Estimated by a model fitted to DFT

α-Al2O3, one Cu atom in an interstitial position adjacent to Ga at a site normally held by O by estimated HSE06 (remark: shallow levels aren't counted) => transition level above valence band (+1/0) 3.82 eV
monoclinic HfO2, nearest-neighbor pair of a Hf interstitial and an In atom occupying a Hf site by estimated HSE06 (remark: shallow levels aren't counted) => transition level above valence band (+2/+1) 3.98 eV
wurtzite aluminum nitride (P6₃mc), substitutional Hf on the Al site complexed with an interstitial vanadium atom by ML-HSE06 hybrid DFT (remark: shallow levels aren't counted) => (4+/3+) transition level above the valence band 0.96 eV
wurtzite GaN, substitutional F on the N sublattice next to substitutional Lu on the Ga sublattice by estimated HSE06 (remark: shallow levels aren't counted) => ε(+2/0) referenced to the valence band edge 2.54 eV